# Approximate values from a learned model for possibly hypothetical materials (not calculations)

| Compound | Theory | Remark | Result |
|---|---|---|---|
| junction between In0.9375Al0.0625As0.875Sb0.125 and InxGa1−xSb (x = 0.25), strained to GaSb (001) | ML-HSE06 + spin-orbit coupling | this method failed a lab check | band offset VBM(In0.9375Al0.0625As0.875Sb0.125) − VBM(In0.25Ga0.75Sb) -0.57 eV |
| AlSb/In0.6875Al0.3125P on In0.25Al0.75As0.25Sb0.75(001) | ML-HSE06 + spin-orbit coupling | this method failed a lab check | band offset VBM(AlSb) − VBM(In0.6875Al0.3125P) 0.45 eV |
| Al0.1875Ga0.8125N/In0.375Ga0.625N on Al0.3125Ga0.6875N(0001) | ML-HSE06 + spin-orbit coupling | this method failed a lab check | band offset VBM(Al0.1875Ga0.8125N) − VBM(In0.375Ga0.625N) -0.57 eV |
| junction between AlN and In0.375Al0.5Ga0.125N, strained to GaN (0001) | ML-HSE06 + spin-orbit coupling | this method failed a lab check | band offset VBM(AlN) − VBM(In0.375Al0.5Ga0.125N) -0.67 eV |
| junction between AlxGa1−xAs (x = 0.625) and Si0.25Ge0.6875Sn0.0625, strained to GaAs (001) | ML-HSE06 + spin-orbit coupling | this method failed a lab check | band offset VBM(Al0.625Ga0.375As) − VBM(Si0.25Ge0.6875Sn0.0625) -0.87 eV |
| junction between InxGa1−xAs (x = 0.6875) and InxAl1−xAs (x = 0.5), strained to InP (110) | ML-HSE06 + spin-orbit coupling | this method failed a lab check | band offset VBM(In0.6875Ga0.3125As) − VBM(In0.5Al0.5As) 0.34 eV |
| junction between GaAs1−xPx (x = 0.625) and AlxGa1−xP (x = 0.1875), strained to GaAs0.875Sb0.125 (001) | ML-HSE06 + spin-orbit coupling | this method failed a lab check | band offset VBM(GaAs0.375P0.625) − VBM(Al0.1875Ga0.8125P) 0.21 eV |
| In0.375Al0.625Sb/GaSb on Hg0.5Zn0.5Te(110) | ML-HSE06 + spin-orbit coupling | this method failed a lab check | band offset VBM(In0.375Al0.625Sb) − VBM(GaSb) -0.34 eV |
| In0.875Ga0.125As/Si0.125Ge0.875 on In0.5625Al0.4375As(001) | ML-HSE06 + spin-orbit coupling | this method failed a lab check | band offset VBM(In0.875Ga0.125As) − VBM(Si0.125Ge0.875) -0.47 eV |
| junction between InxGa1−xAs (x = 0.6875) and InAs, strained to AlAs0.375Sb0.625 (001) | ML-HSE06 + spin-orbit coupling | this method failed a lab check | band offset VBM(In0.6875Ga0.3125As) − VBM(InAs) -0.05 eV |
| Hg0.6875Cd0.0625Mg0.25S0.6875Te0.3125/In0.875Al0.125As on GaAs(001) | ML-HSE06 + spin-orbit coupling | this method failed a lab check | band offset VBM(Hg0.6875Cd0.0625Mg0.25S0.6875Te0.3125) − VBM(In0.875Al0.125As) -0.36 eV |
| GaAs/Zn0.75Cd0.25S on GaAs(001) | ML-HSE06 + spin-orbit coupling | this method failed a lab check | band offset VBM(GaAs) − VBM(Zn0.75Cd0.25S) 1.40 eV |
| Al0.75Ga0.25As0.875Sb0.125/In0.5625Al0.4375P on GaAs(001) | ML-HSE06 + spin-orbit coupling | this method failed a lab check | band offset VBM(Al0.75Ga0.25As0.875Sb0.125) − VBM(In0.5625Al0.4375P) 0.57 eV |
| junction between Si1−xGex (x = 0.21875) and In0.375Al0.25Ga0.375As0.25P0.75, strained to Si (001) | ML-HSE06 + spin-orbit coupling | this method failed a lab check | band offset VBM(Si0.78125Ge0.21875) − VBM(In0.375Al0.25Ga0.375As0.25P0.75) 0.13 eV |
| Mg0.375Cd0.125Zn0.5O/In0.125Al0.875N on AlN(10−10) | ML-HSE06 + spin-orbit coupling | this method failed a lab check | band offset VBM(Mg0.375Cd0.125Zn0.5O) − VBM(In0.125Al0.875N) 0.28 eV |
| InAs/In0.0625Al0.9375As0.1875P0.8125 on InSb(110) | ML-HSE06 + spin-orbit coupling | this method failed a lab check | band offset VBM(InAs) − VBM(In0.0625Al0.9375As0.1875P0.8125) 0.17 eV |
| junction between CdSe and InxGa1−xP (x = 0.8125), strained to Al0.8125Ga0.1875Sb (001) | ML-HSE06 + spin-orbit coupling | this method failed a lab check | band offset VBM(CdSe) − VBM(In0.8125Ga0.1875P) -0.59 eV |
| junction between GaAs0.4375P0.375Sb0.1875 and InxGa1−xAs (x = 0.125), strained to AlAs (110) | ML-HSE06 + spin-orbit coupling | this method failed a lab check | band offset VBM(GaAs0.4375P0.375Sb0.1875) − VBM(In0.125Ga0.875As) 0.04 eV |
| junction between In0.125Al0.375Ga0.5N and AlxGa1−xN (x = 0.0625), strained to GaN (0001) | ML-HSE06 + spin-orbit coupling | this method failed a lab check | band offset VBM(In0.125Al0.375Ga0.5N) − VBM(Al0.0625Ga0.9375N) -0.04 eV |
| ZnSe0.5625Te0.4375/In0.25Ga0.75As on GaAs(001) | ML-HSE06 + spin-orbit coupling | this method failed a lab check | band offset VBM(ZnSe0.5625Te0.4375) − VBM(In0.25Ga0.75As) -0.32 eV |
| junction between InxGa1−xP (x = 0.3125) and AlxGa1−xP (x = 0.5), strained to InAs (110) | ML-HSE06 + spin-orbit coupling | this method failed a lab check | band offset VBM(In0.3125Ga0.6875P) − VBM(Al0.5Ga0.5P) 0.14 eV |
| InAs/In0.5Ga0.5As on InP(001) | ML-HSE06 + spin-orbit coupling | this method failed a lab check | band offset VBM(InAs) − VBM(In0.5Ga0.5As) 0.14 eV |
| junction between In0.75Al0.25As0.375Sb0.625 and GaSb, strained to AlSb (110) | ML-HSE06 + spin-orbit coupling | this method failed a lab check | band offset VBM(In0.75Al0.25As0.375Sb0.625) − VBM(GaSb) -0.22 eV |
| junction between InxGa1−xAs (x = 0.4375) and In0.25Al0.75As0.4375P0.5625, strained to GaAs (001) | ML-HSE06 + spin-orbit coupling | this method failed a lab check | band offset VBM(In0.4375Ga0.5625As) − VBM(In0.25Al0.75As0.4375P0.5625) 0.80 eV |